ML-r2SCAN+rVV10 predicts that the WSi2 (110)–single-layer WSi2N4 interface has a work per unit area to rigidly separate the interface of 0.4 J m-2. ML-HSE06 + SOC predicts that the MgSe–GaAs0.9375P0.0625 heterointerface, strained to Ge (110) (remark: this method failed a lab check) has a valence band discontinuity ΔEv (positive if higher in MgSe) of -1.8 eV. ML-r2SCAN gives rhombohedral La3B4 (14-50) (space group R-3, rhombohedral) a vacuum work function of 2.5 eV. ML-HSE06 predicts that orthorhombic Cs2IrOI5 (space group Cmcm, orthorhombic) has a high-frequency dielectric constant ε∞ of 4.5. ML-r2SCAN gives orthorhombic In7PtB8Cl (001) (space group Pmmn, orthorhombic) a fluorine adsorption energy calculated with the r²SCAN functional of -0.6 eV. ML-r2SCAN+rVV10 with HSE06 band edges gives S on O's site in C14H12N2O4S (space group P21) (remark: further charges may be stable) a transition level ε(0/+1) measured from the VBM of 0.3 eV. ML-r2SCAN gives largely disordered VZr on amorphous ZrO2 (remark: a learned potential made the glass) an unrelaxed Wad of 4.5 J m-2. ML-HSE06 predicts that orthorhombic Sr3In2Si3 (space group Cmcm, orthorhombic) has an estimated E_gap of 0.0 eV. ML-PBEsol gives rhombohedral Na2Ta2Mo3Si2O10 (space group R3m, rhombohedral) an estimated E_gap of 0.0 eV. ML-r2SCAN predicts that hexagonal ZrPd5 (21-31) (space group P6/mmm, hexagonal) has a vacuum work function of 4.7 eV. ML-r2SCAN predicts that hexagonal Zr3B4Bi2 (space group P-6m2, hexagonal) has a shear modulus μ of 43 GPa. ML-r2SCAN+rVV10 gives orthorhombic CaAgPaS4 (space group Imma, orthorhombic) an average electron effective mass of 7 m_e. ML-r2SCAN gives Na2Mg15Cu2S16O3 (space group P21) a r2SCAN-calculated ε_inf of 5.4. ML-LDA predicts that tetragonal Pd4Pt4Ga (100) (space group I4/mmm, tetragonal) has a surface formation energy of 2.1 J m-2. ML-r2SCAN gives the (10-12) surface of CrSi2 (space group P6222) an E_vac − E_VBM of 4.5 eV. ML-r2SCAN with HSE06's shift gives Ta0.55Bi0.19Ti0.16Hf0.1O2.18 glass (remark: a learned potential made the glass; this method failed a lab check) an estimated Tauc optical gap of 4.2 eV. ML-r2SCAN+rVV10 predicts that Si0.51B0.3Al0.19O1.75 glass (remark: a learned potential made the glass) has a ΔEf of -2.9 eV per atom. ML-r2SCAN with HSE06's shift gives Sb0.63B0.11Se0.26 glass (remark: a learned potential made the glass; this method failed a lab check) an estimated Tauc optical gap of 0.4 eV. ML-PBEsol predicts that orthorhombic MnAl3Tc2Ir6 (space group Pmmm, orthorhombic) has a formation energy from the elements of -0.5 eV per atom. ML-r2SCAN gives cubic Ba2ZnCO6 (space group Fm-3m, cubic) (at 300 kelvin) a κL (isotopically pure) of 3.1 W/(m K). ML-r2SCAN gives the (0001) surface of Nb2Mn3Al (space group P63/mmc) a vacuum work function of 4.0 eV. ML-r2SCAN gives rhombohedral Ni3Tl2C2 (space group R-3m, rhombohedral) a shear modulus μ of 29 GPa. ML-r2SCAN+rVV10 predicts that MgO (100) [Fm-3m] covered by CoAl (100) [Pm-3m] (remark: this method failed a lab check) has an interfacial work of separation of 1.6 J m-2. ML-r2SCAN+rVV10 gives TaON (111) [P21/c] covered by SrSiO3 (11-1) [C2/c] (remark: this method failed a lab check) an interfacial work of separation of 1.1 J m-2.